Surrogate-model predictions (not calculations).

Within ML-DFT (r2SCAN), tetragonal CdBiO2Br in I4mm, no. 107 is found to have an ε_inf of 5.2. rhombohedral ErYO6Se in R3, no. 146 was studied in ML-PBE0, where its ε_inf equals 3.3.